Neural-network predictions for possibly hypothetical materials (not calculations).

With ML-r²SCAN, we obtain for Pt3Be deposited on a-HfO2 (remark: a learned potential made the glass; this method failed a lab check) a Φm,eff of 4.86 eV.
With ML-r²SCAN, we obtain for the As–Au exchange defect in AuAsO4 in I-4, #82 (charge: 0) a formation energy of a close antisite pair of 3.10 eV.
With ML-r²SCAN, we obtain for SiO2/HfO2 (amorphous, oxide dipole layer with B/Ta = 50/50) (remark: a learned potential made the glass; this method failed a lab check; the HfO2 is largely crystalline) a gate threshold voltage shift of -0.218 V.
Calculations on Pt7LaBa2As3 in I-4m2, #119 with ML-r²SCAN yield an estimated VBM–CBM gap of 0.00 eV.
Calculations on Au(111) on Ba3Nb2O8(01-12) with ML-r2SCAN+rVV10 (remark: this method failed a lab check) yield a work of separation W_sep of 0.65 J m⁻².
With ML-r²SCAN, we obtain for GaOsSrP2 in P-31m, #162 a shear modulus μ of 46.8 GPa.
Calculations on NbMg8Sb3P12 in P2, #3 with ML-r²SCAN yield an estimated VBM–CBM gap of 1.01 eV.
Calculations on a Si substitutional on Al (SiAl) in Al2S3 in Fddd, #70 with an ML model of the study of a defect (r2SCAN, against HSE06's band edges) (remark: further charges may be stable) yield a ΔEf of the defect at midgap under optimal growth conditions for its formation of 0.45 eV.
Calculations on VSb2 on ZnTe(001) with ML-r²SCAN yield an areal energy density of the interface of 0.79 J m⁻².
With ML-r2SCAN+rVV10, we obtain for zinc tellurium tungsten oxide glass (Zn0.58Te0.33W0.09O1.51) (remark: a learned potential made the glass) a material density of 5.78 g/cm^3.
With ML-r2SCAN+rVV10, we obtain for ZnY2Se4 in Pnma, #62 a hole eff. mass of 0.73 m0.
With ML-r2SCAN+rVV10 with HSE06 band edges, we obtain for CaWO4(001) deposited on GeAsSe(001), fit 2 a valence band step from GeAsSe to CaWO4 of -2.23 eV.